Cu2CaSiO2S2(001) slab (space group C2), from the bulk band edges
functional: ML-HSE06
ionization potential (IP): 5.48 eV